Estimates from a network trained on simulations for possibly hypothetical materials (not calculations):

WS₂ (space group P6₃/mmc), F_S / ML-r2SCAN+rVV10 with HSE06 band edges (remark: further charges may be stable) / transition level above valence band (+1/0): 0.7 eV
Mg₂Ge (space group Fm3̄m), Sc_Mg / ML-r2SCAN with HSE06 band edges (remark: further charges may be stable) / transition level above valence band (+1/0): 0.5 eV
TiO2 (space group C2/m), interstitial H / ML-HSE06 (remark: further charges may be stable) / transition level above valence band (+1/0): 3.9 eV
SiB2O5 (space group P212121), Hf on B's site / ML-HSE06 (remark: further charges may be stable) / transition level above valence band (+1/0): 6.1 eV
Mg₃As₂ (space group Ia3̄), Va_As / ML-r2SCAN with HSE06 band edges (remark: further charges may be stable) / transition level above valence band (+1/0): 1.8 eV
ZnSn2O5 (space group Cmcm), F on O's site / ML-HSE06 (remark: further charges may be stable) / transition level above valence band (+1/0): 2.7 eV
sulvanite-type Cu₃TaTe₄, Mg_Cu / ML-r2SCAN+rVV10 with HSE06 band edges (remark: further charges may be stable) / transition level above valence band (+1/0): 1.2 eV
Sc₂CF₂ (space group P3̄m1), Rh_C / ML-HSE06 (remark: further charges may be stable) / transition level above valence band (+1/0): 1.1 eV
AgMgInSe₃ (space group C222), Cl_Se / ML-HSE06 (remark: further charges may be stable) / transition level above valence band (+1/0): 1.5 eV
HgBeSe₂ (space group Pna2₁), Al_Be / ML-HSE06 (remark: further charges may be stable) / transition level above valence band (+1/0): 1.9 eV
Ca₃(BiO₃)₂ (space group R3̄c), Oᵢ / ML-HSE06 (remark: further charges may be stable) / transition level above valence band (+1/0): 0.5 eV
Li₂O₂ (space group C2/m), Hᵢ / ML-HSE06 (remark: further charges may be stable) / transition level above valence band (+1/0): 0.6 eV
Ca4Nb2O9 (space group P21/c), Mn on Nb's site / ML-DD-RSH-CAM (remark: further charges may be stable) / transition level above valence band (+1/0): 0.9 eV
Mg₂PdF₈ (space group C2/m), O_F / ML-r2SCAN with HSE06 band edges (remark: further charges may be stable) / transition level above valence band (+1/0): 0.9 eV
Cu2InAlS4 (space group I-4), Sn on In's site / ML-HSE06 (remark: further charges may be stable) / transition level above valence band (+1/0): 1.4 eV
BaCa(CS3)2 (space group P321), S vacancy / ML-HSE06 (remark: further charges may be stable) / transition level above valence band (+1/0): 0.9 eV
RaSr₂AlO₄Cl (space group I4/mcm), Va_Cl / ML-r2SCAN with HSE06 band edges (remark: further charges may be stable) / transition level above valence band (+1/0): 3.8 eV
Ba₂TiTe₄ (space group Ama2), Va_Te / ML-HSE06 (remark: further charges may be stable) / transition level above valence band (+1/0): 1.6 eV
BaZnSnS₄ (space group Fdd2), Sb_Sn / ML-r2SCAN+rVV10 with HSE06 band edges (remark: further charges may be stable) / transition level above valence band (+1/0): 1.9 eV
HgZnSe₂ (space group Pna2₁), Gd_Hg / ML-r2SCAN+rVV10 with HSE06 band edges (remark: further charges may be stable; 4f levels left out) / transition level above valence band (+1/0): 1.1 eV
CaGaO(BO₃) (space group Ccc2), B_Ga / ML-r2SCAN with HSE06 band edges (remark: further charges may be stable) / transition level above valence band (+1/0): 1.4 eV
FeRh₁₅O₂₄ (space group P1), Nb_Rh / ML-HSE06 (remark: further charges may be stable) / transition level above valence band (+1/0): 1.9 eV
TiSnO4 (space group I41md), Zn on Sn's site / ML-HSE06 (remark: further charges may be stable) / transition level above valence band (+1/0): 0.4 eV
Sm3MnAlS7 (space group P63), Sm on S's site / ML-HSE06 (remark: further charges may be stable; 4f levels left out) / transition level above valence band (+1/0): 2.2 eV